Estimates, from a fitted model

Columns: ML-estimated thermal conductivity [W/(m K)]; ML-estimated Debye temperature [K]
CuInPd$_2$ = 90 300
RbAgSe = 0.88 180
SnTe2 = 1.66 150
Cs$_2$Hg$_{2.97}$Zn$_{0.03}$Te$_4$ = 0.295 110
Eu$_5$Al$_2$As$_6$ = 1.64 240
BaAg$_2$Te$_2$ = 0.465 150
YbCuP = 4.60 300
Mg$_{10}$Sn$_3$O$_{14}$F$_4$ = 6.2 600
ScAgS$_2$ = 1.37 260
Sn$_{0.997}$Se$_{0.1}$S$_{0.9}$ = 1.05 220
AgAl0.9Co0.1Te2 = 1.01 180
Ga1.94Fe0.06O3 = 9.9 560
HfPdS$_3$ = 5.6 230
Cs$_2$Cd$_3$S$_4$ = 0.89 180
SiAgSbSe = 1.01 200
YIn2CoTe6 = 0.85 170